Output of a DFT surrogate.

With ML-DFT (r2SCAN), we obtain for Ti3AuAl2 (P4/mmm) a reflectance (633 nm) of 52 %.

Calculations on Sn2Mg9Ge (P4/mmm) with ML-DFT (r2SCAN) yield a reflectance (633 nm) of 69 %.

With ML-DFT (r2SCAN), we obtain for Hf2IrPt (P-3m1) a reflectance (633 nm) of 52 %.

With ML-DFT (r2SCAN), we obtain for CaScNi2Sn (Imm2) a reflectance (633 nm) of 53 %.